According to ML-r2SCAN, a Hf5Sn3/InP(110) Schottky junction has an interface energy of -0.26 J m-2.

According to ML-r2SCAN and r2SCAN+rVV10, monoclinic BaHPO3·H2O (P2_1/c) has an ε(0) of 7.3.

According to ML-r2SCAN, a neutral Pd vacancy in FePd3Pt4 (C2/m) (Pd-rich) has a defect formation energy of 1.14 eV.

At the ML-r2SCAN level, hexagonal iron trigallide(10-10) (P6_3/mmc) shows a γ_surf of 1.02 J m-2.

According to ML-r2SCAN, a single iridium impurity atom in palladium has a solution enthalpy referenced to the pure solute element of 0.46 eV.

According to ML-r2SCAN, cubic LiGeB3(210) (Pa-3) (from the bulk band edges) has an ionisation energy of 4.89 eV.

According to ML-r2SCAN+rVV10 on a learned potential's paths, Se vacancy migration in orthorhombic digallium triselenide (Pnma) (ion charge: -2, path: the easiest) has a diffusion barrier of 1.09 eV.

According to ML-r2SCAN, AlB2 (P6/mmm) has an electron-phonon resistivity at 300 K of 3.77 μΩ cm.

At the ML-r2SCAN+rVV10 level, amorphous In57Zn23Ge20 oxide (remark: a learned potential made the glass) shows a dens. of 6.16 g/cm³.

According to ML-r2SCAN+rVV10 with HSE06 band edges, Zn(0001) in contact with scheelite-structured HfGeO4(001) has a ΦBn of 1.32 eV.

At the ML model of a dielectric-dependent hybrid + SOC level, the LaGaxSc1−xO3 (x = 0.75)/KTaxNb1−xO3 (x = 0.25) heterojunction, coherently strained to (001)-oriented KTaO3 (remark: this method failed a lab check) shows a hole barrier from LaGa0.75Sc0.25O3 into KTa0.25Nb0.75O3 of -0.07 eV.

According to ML-HSE06 + SOC, the AlxGa1−xSb (x = 0.375)/AlxGa1−xSb (x = 0.6875) heterojunction, coherently strained to (001)-oriented GaSb (remark: this method failed a lab check) has an electron barrier from Al0.375Ga0.625Sb into Al0.6875Ga0.3125Sb of 0.13 eV.

According to ML-r2SCAN, tetragonal SnGa3Cd12 (P4/mmm) has an intraband plasma frequency of 8.08 eV.

At the ML-DD-RSH-CAM level, a V(S) center in orthorhombic sodium tetrathioarsenate (Pmn2_1) (remark: further charges may be stable) shows an E(+/0) - E_VBM of 1.40 eV.

At the ML-HSE06 + SOC level, the AlxGa1−xN (x = 0.625)/InN heterojunction, coherently strained to (0001)-oriented GaN (remark: this method failed a lab check) shows an electron barrier from Al0.625Ga0.375N into InN of -1.58 eV.

At the ML-r2SCAN+rVV10 with HSE06 band edges level, a TiSi2(001) (Fddd)/hexagonal AlN(10-10) Schottky contact (remark: this method failed a lab check) shows a ΦBn of 2.45 eV.